Estimated by a model fitted to DFT

We ran estimated r2SCAN+rVV10 on hexagonal MnTe(0001) deposited on hexagonal CaAgAs(10-10) and found that its work of separation (WoS) is 1.2 J m⁻².
When CuZn(110) in contact with ruthenium diboride-structured OsB2(210) is calculated with estimated r2SCAN+rVV10 (remark: this method has passed no lab check, and failed one on pairs that react), the interfacial cleavage energy is 2.9 J m⁻².
When α-Ti3AlC2(0001) deposited on trigonal BeF2(10-10) is calculated with estimated r2SCAN+rVV10 (remark: this method failed a lab check: work of separation), the work of separation (WoS) is 1.7 J m⁻².
When rhombohedral Y2C(0001) deposited on cubic SrTl(111) is calculated with estimated r2SCAN+rVV10, the work of separation (WoS) is 1.6 J m⁻².